# Neural-network predictions (not simulated directly)

[ML-DFT (r2SCAN)] YAlSc [#194]: interband part of Im ε(ω) at a photon energy of 0.5 eV = 29
[ML-DFT (r2SCAN)] Mn₂Pd₅Ge [#55]: interband part of Im ε(ω) at a photon energy of 0.5 eV = 48
[ML-DFT (r2SCAN)] Sc₃Ga₂ [#123]: interband part of Im ε(ω) at a photon energy of 0.5 eV = 37
[ML-DFT (r2SCAN)] Ag₆Re₅ [#2]: interband part of Im ε(ω) at a photon energy of 0.5 eV = 61
[ML-DFT (r2SCAN)] Ba₆Cr₃TeP₂S₇ [#99]: interband part of Im ε(ω) at a photon energy of 0.5 eV = 4.4
[ML-DFT (r2SCAN)] Ca3OsO6 [P21/c]: interband part of Im ε(ω) at a photon energy of 0.5 eV = 2.0
[ML-DFT (r2SCAN)] KEu₂Nb₂Pt₂S₇O₅ [#99]: interband part of Im ε(ω) at a photon energy of 0.5 eV = 6
[ML-DFT (r2SCAN)] SrVSi [#198]: interband part of Im ε(ω) at a photon energy of 0.5 eV = 26
[ML-DFT (r2SCAN)] Ba₂Pd₂ZnSn₃ [#8]: interband part of Im ε(ω) at a photon energy of 0.5 eV = 47
[ML-r²SCAN+rVV10] Ac₄AuBr₅ [#12]: interband part of Im ε(ω) at a photon energy of 0.5 eV = 12
[ML-DFT (r2SCAN)] Pd₂Si₃ [#194]: interband part of Im ε(ω) at a photon energy of 0.5 eV = 31
[ML-DFT (r2SCAN)] PtHf₄Zn₅ [#123]: interband part of Im ε(ω) at a photon energy of 0.5 eV = 52
[ML-DFT (r2SCAN)] Lu₃Pt₁₂Ga [#123]: interband part of Im ε(ω) at a photon energy of 0.5 eV = 46
[ML-DFT (r2SCAN)] Ta₈Ga₂Ag₃Mo₁₂Rh₁₅ [#139]: interband part of Im ε(ω) at a photon energy of 0.5 eV = 67
[ML-DFT (r2SCAN)] HfTaGa [#62]: interband part of Im ε(ω) at a photon energy of 0.5 eV = 55
[ML-DFT (r2SCAN)] Ti₄Mn₉Nb₁₂V₄Ga₃ [#99]: interband part of Im ε(ω) at a photon energy of 0.5 eV = 80
[ML-DFT (r2SCAN)] Ba₃Lu₂Cd₆Ga₂ [#164]: interband part of Im ε(ω) at a photon energy of 0.5 eV = 67
[ML-DFT (r2SCAN)] La₃Pt₈Ga [#160]: interband part of Im ε(ω) at a photon energy of 0.5 eV = 62
[ML-DFT (r2SCAN)] UAl₄Fe₉As₂Ru₈ [#187]: interband part of Im ε(ω) at a photon energy of 0.5 eV = 60
[ML-DFT (r2SCAN)] TaFeRhAl [#216]: interband part of Im ε(ω) at a photon energy of 0.5 eV = 41
[ML-DFT (r2SCAN)] Y₂PdCu [#225]: interband part of Im ε(ω) at a photon energy of 0.5 eV = 34
[ML-DFT (r2SCAN)] Nb₅Ni₄Cu [#123]: interband part of Im ε(ω) at a photon energy of 0.5 eV = 97
[ML-r²SCAN+rVV10] Mg₂Sn₆SbTe₄Se₄ [#139]: interband part of Im ε(ω) at a photon energy of 0.5 eV = 16
[ML-DFT (r2SCAN)] ZrLa₂Mg₆ [#191]: interband part of Im ε(ω) at a photon energy of 0.5 eV = 71
[ML-DFT (r2SCAN)] La₂Al₃AgSb₄ [#115]: interband part of Im ε(ω) at a photon energy of 0.5 eV = 43
[ML-DFT (r2SCAN)] Ti₈OSn₃Se₃ [#166]: interband part of Im ε(ω) at a photon energy of 0.5 eV = 63
[ML-DFT (r2SCAN)] V6AuGa [Pm-3]: interband part of Im ε(ω) at a photon energy of 0.5 eV = 79
[ML-DFT (r2SCAN)] Pd₆PtGe [#123]: interband part of Im ε(ω) at a photon energy of 0.5 eV = 117
[ML-DFT (r2SCAN)] Al₃Au₃Pt₂ [#198]: interband part of Im ε(ω) at a photon energy of 0.5 eV = 70
[ML-DFT (r2SCAN)] PrPtSn [#189]: interband part of Im ε(ω) at a photon energy of 0.5 eV = 12
[ML-DFT (r2SCAN)] Rh2SrSi [P-3m1]: interband part of Im ε(ω) at a photon energy of 0.5 eV = 38
[ML-DFT (r2SCAN)] Ta2Au13 [P-1]: interband part of Im ε(ω) at a photon energy of 0.5 eV = 80